Estimates from a network trained on simulations for materials that may not exist (not simulated directly):

Compound  Theory  Valence offset (film less substrate) [eV]
SrMg₂N₂(0001) on a LaCuO₂(011̄2) substrate  ML-r2SCAN+rVV10 with HSE06 band edges  1.3
IrF₃(101̄4) on a CaMg₂Bi₂(101̄1) substrate  ML-r2SCAN+rVV10 with HSE06 band edges  -1.3